Predictions of a model fitted to DFT for possibly hypothetical materials

[ML-r2SCAN, quasi-harmonic to first order] Cu3NiPd3Pt [#12]: average linear CTE at 300 K (r2SCAN) = 12.7 10⁻⁶/K
[ML-r2SCAN+rVV10] barium zirconium borate [#167], (0001) facet: IP = 4.30 eV
[ML-r2SCAN+rVV10] BaAuGaSe3 [#43]: bulk elastic modulus = 35.2 GPa
[an ML model of the study of adsorption in HSE06+D4 (starting from r2SCAN+rVV10's structures)] RaAu2S2 [#141], (1 0 5) facet: S adsorption energy (HSE06+D4) = 0.02 eV
[ML-HSE06] CoSb3C8O8H20F24 [#1]: predicted energy band gap = 4.01 eV
[ML-r2SCAN] Si3Ni7 [#12], (0 0 1) facet: electron work function = 4.77 eV
[ML-r2SCAN] Zr4Sc8Ta3N5O10 [#5]: shear modulus of elasticity = 125 GPa
[ML-r2SCAN+rVV10] K(H2)(SH) [#26], neutral point defect V_S, S-rich chemical potentials: formation energy E_f = 1.44 eV
[ML-PBEsol] MgTa2MoN4 [#6]: enthalpy of formation = -1.11 eV per atom
[ML-r2SCAN, quasi-harmonic to first order] yttrium nitride [#216]: average linear CTE at 300 K (r2SCAN) = 3.3 10⁻⁶/K
[ML-r2SCAN+U] Li12Co4Cu2Sn3BO23 [#5]: hole eff. mass = 6.7 m_0
[ML-HSE06+SOC] Al0.0625Ga0.9375As0.6875P0.3125/Al0.0625Ga0.9375As interface, (001) orientation, at the in-plane lattice constant of InP (remark: this method failed a lab check): VBO (Al0.0625Ga0.9375As0.6875P0.3125 − Al0.0625Ga0.9375As) = -0.05 eV
[ML-r2SCAN+rVV10] C11H11NO2 [P21], (100) surface: IP = 5.29 eV
[ML-r2SCAN] TeSe2O6 [#205]: predicted energy band gap = 2.33 eV
[ML-optB86b-vdW] LiV2CS2 [#164], (01-13) facet: surface energy = 0.77 J/m^2
[ML-r2SCAN] Fe-B-Ta glass (19 at.% B and 10 at.% Ta, balance Fe) (remark: a learned potential made the glass; the modulus is about 15% above a fully relaxed glass's): Young's modulus (Y) = 173 GPa
[ML-r2SCAN] GaRhSbO6 [#163]: free-carrier plasma frequency = 1.13 eV
[ML-r2SCAN] Li4CuTeO6 [#5]: CBM effective mass = 20.0 m_0
[ML-r2SCAN] ZrMnAu2 [P21/m], (100) surface: r²SCAN adsorption energy of H = -0.36 eV
[ML-HSE06] KRbPd6Se8 [#141]: ion-clamped dielectric constant = 8.6
[ML-r2SCAN+U] MnAlO3 [P-1]: shear modulus of elasticity = 113 GPa
[ML-r2SCAN+rVV10] RbAlTe2 [#121]: CBM effective mass = 0.39 m_0
[ML-r2SCAN+rVV10] cubic TaN(100) deposited on orthorhombic BaTiO3(100) (remark: this method failed a lab check): interfacial work of separation = 2.08 J/m^2
[ML-r2SCAN with HSE06 band edges] Nb3In on ZnSe(001) (remark: this method failed a lab check): Schottky barrier to the conduction band = 1.12 eV
[ML-r2SCAN with HSE06 band edges] SrVO2(SeO3)F [#61], point defect Al_V, defect formation energy minimized over growth conditions (remark: further charges may be stable): defect formation energy with EF halfway between the VBM and CBM = 2.64 eV
[ML-r2SCAN] Ag15AuB16O32 [#46], neutral point defect V_O, O-rich chemical potentials: formation energy E_f = 2.87 eV
[ML-r2SCAN+rVV10] amorphous Te-As-Ge (42 at.% As and 11 at.% Ge, balance Te) (remark: a learned potential made the glass): Young's modulus (Y) = 20.9 GPa
[ML-r2SCAN] RhO(PO4) [#15] (remark: without LO-TO splitting): top zone-centre optical mode = 1083 cm⁻¹
[ML-r2SCAN] IrP3Se9 [Cc]: CBM effective mass = 1.33 m_0
[ML-HSE06] AlSiNSeF2 [#9]: predicted energy band gap = 3.75 eV
[ML-r2SCAN+rVV10] Fm-3m Au(100) on R-3m KYS2(10-14) (remark: this method failed a lab check): interfacial work of separation = 0.97 J/m^2
[an ML model of a dielectric-dependent hybrid+SOC] LaScO3/NaSbO3 interface, (001) orientation, at the in-plane lattice constant of BaTiO3 (remark: this method failed a lab check): VBO (LaScO3 − NaSbO3) = 0.56 eV